These calculated values have been blurred a little, so none is exact.

For a system consisting of a substitutional C impurity (Ge or Si site) at the Si0.5Ge0.5-on-Si(001) interface (impurity sheet density 1.69×10¹⁴ cm⁻²) (remark: the alloy is an ordered stand-in), the approximate HSE E(impurity in Si0.5Ge0.5) − E(impurity in Si) is about 0.12 eV.
Our approximate HSE estimate of the energy of transfer from bulk Si0.75Ge0.25 to bulk silicon for N substituting for Ge or Si at the Si/Si0.75Ge0.25(001) interface (impurity sheet density 1.66×10¹⁴ cm⁻²) (remark: another sort of site lies lower; the alloy is an ordered stand-in; a nearly equal site gives another shift) is about 0.04 eV.
The predicted E(impurity in Si0.75Ge0.25) − E(impurity in Si) for a substitutional Te impurity (Ge or Si site) at the Si0.75Ge0.25-on-Si(001) interface (impurity sheet density 1.69×10¹⁴ cm⁻²) (remark: the alloy is an ordered stand-in), using approximate r²SCAN, is about 0.04 eV.
When a substitutional P impurity (Ge or Si site) at the Si0.5Ge0.5-on-Si(001) interface (impurity sheet density 1.69×10¹⁴ cm⁻²) (remark: the alloy is an ordered stand-in) is treated with approximate HSE, the E(impurity in Si0.5Ge0.5) − E(impurity in Si) is -0.03 eV.
The approximate r²SCAN value of the transfer energy from bulk Si to bulk Ge for Ge on (001) Si with S substitution for either Ge or Si at the interface (impurity sheet density 1.69×10¹⁴ cm⁻²) is 0.06 eV.
For Mg in place of Al, Ga or In at the interface of In0.5Al0.5P on In0.5Ga0.5P(001) (1.55×10¹⁴ per cm²), we find the approximate HSE partition energy E_part (in In0.5Al0.5P − in In0.5Ga0.5P) to be about 0.1 eV.
The transfer energy from bulk Si to bulk Ge for F as an interstitial at the interface of Ge on Si(001) (1.69×10¹⁴ per cm²), according to approximate HSE, is -0.1 eV.
